A fitted model's guesses for known or invented materials:

Calculations on Fe64Ti23B9Co4 glass with ML-r2SCAN (remark: a learned potential made the glass) yield a density of 6.76 g/cm³.

With ML-r²SCAN with HSE06 band edges, we obtain for Mg on Se's site in GeSiSe4 in P21/c (remark: further charges may be stable) a transition level above valence band (0/-1) of 1.97 eV.

Calculations on an In (101) contact to monolayer SnS with ML-r²SCAN+rVV10 with HSE06 band edges (remark: this method failed a lab check) yield an electron barrier of 0.76 eV.

With ML-r²SCAN with HSE06 band edges, we obtain for Sb replacing Ge (Sb_Ge) in BaGeO3 (barium germanate) in No. 15 (remark: further charges may be stable) a transition level above valence band (+1/0) of 3.03 eV.